These calculated values have been blurred a little, so none is exact.

For reference, the approximate HSE06 binding energy Eb (positive means attraction) for neutral pair from neutral constituents for F on O's site next to Sn on In's site in InGaZnO4 (P2/m, an ordered alloy) is -0.49 eV.
Method: approximate r2SCAN; property: three-dimensional migration energy; structure: arsenic hopping between interstitial positions in zincblende boron nitride (5+ charge state) (remark: In r2SCAN a form with the displaced host atom further from the guest, or the host further rearranged, lies up to 1.0 eV below the lowest compact form); value: 7.67 eV.
We consider the gallium–vacancy pair moving on the gold sublattice in Au (gold), for which the approximate r2SCAN solute-vacancy binding energy (positive = attractive) is about 0.20 eV.
Approximate r2SCAN+rVV10 with HSE06 band edges CBM of the top layer relative to the bottom layer for 1L-Mo0.25W0.75Te2/1L-MoTeS (remark: unreliable, as it has next to no gap): about 1.32 eV.
The approximate r2SCAN+rVV10 with HSE06 band edges prediction for the VBM of the film relative to the substrate of orthorhombic GeAsSe(001)/vacancy-ordered double perovskite Cs2ZrCl6(100) is about 1.2 eV.
